Machine-learning estimates, not calculations

Crystal & Functional & Remark & Result \\
\hline
body-centered tetragonal In(101)/β-Mo2N(100) junction & surrogate r²SCAN+rVV10 & - & work per unit area to separate the interface into two free surfaces 2.2 J m⁻² \\
tetragonal Nb5Se4(100)/α-Pt2Si(101) junction & surrogate r²SCAN+rVV10 & - & work per unit area to separate the interface into two free surfaces 0.9 J m⁻² \\
P6/mmm HfB2(0001) on P63/mmc Zn(0001) & surrogate r²SCAN+rVV10 & - & work per unit area to separate the interface into two free surfaces 3.4 J m⁻² \\
antiperovskite Ti3AlN(110)/hexagonal Cd(0001) junction & surrogate r²SCAN+rVV10 & - & work per unit area to separate the interface into two free surfaces 2.6 J m⁻² \\
hexagonal Ru(0001)/cubic Ag2O(110) junction & surrogate r²SCAN+rVV10 & this method failed a lab check: work of separation & work per unit area to separate the interface into two free surfaces 3.1 J m⁻² \\
cubic LaCd(100)/trigonal SrMg2As2(0001) junction & surrogate r²SCAN+rVV10 & this method failed a lab check: work of separation & work per unit area to separate the interface into two free surfaces 1.3 J m⁻² \\
orthorhombic Ru2Si(001)/tetragonal Ir3Si(001) junction & surrogate r²SCAN+rVV10 & - & work per unit area to separate the interface into two free surfaces 4.7 J m⁻² \\
tetragonal NbAs(001)/trigonal SrZn2P2(0001) junction & surrogate r²SCAN+rVV10 & this method failed a lab check: work of separation & work per unit area to separate the interface into two free surfaces 2.9 J m⁻² \\
Pm-3m TiRe(110) on P-3m1 Ag2F(01-11) & surrogate r²SCAN+rVV10 & - & work per unit area to separate the interface into two free surfaces 3 J m⁻² \\
Pm-3m Sc3InN(110) on Fm-3m ThGe(100) & surrogate r²SCAN+rVV10 & - & work per unit area to separate the interface into two free surfaces 1.7 J m⁻² \\
cubic LuMg(100)/rhombohedral Zr3O(10-11) junction & surrogate r²SCAN+rVV10 & - & work per unit area to separate the interface into two free surfaces 2.6 J m⁻² \\
tetragonal FePt(100)/α2-Ti3Al(10-10) junction & surrogate r²SCAN+rVV10 & - & work per unit area to separate the interface into two free surfaces 5 J m⁻² \\
hexagonal AuSn(10-11)/fcc Pb(110) junction & surrogate r²SCAN+rVV10 & - & work per unit area to separate the interface into two free surfaces 1.3 J m⁻² \\
MgO(110) covered by Tl(0001) & surrogate r²SCAN+rVV10 & this method failed a lab check: a work of adhesion's change between two substrates & reversible work per unit area to separate the interface into two free surfaces 0.9 J m⁻² \\
tetragonal CdAs2(100)/cubic ZnSe(111)A junction & surrogate r²SCAN+rVV10 & - & work per unit area to separate the interface into two free surfaces 0.6 J m⁻² \\
Fm-3m Th(111) on I4/mmm Th2N2Te(101) & surrogate r²SCAN+rVV10 & this method failed a lab check: work of separation & work per unit area to separate the interface into two free surfaces 1.4 J m⁻² \\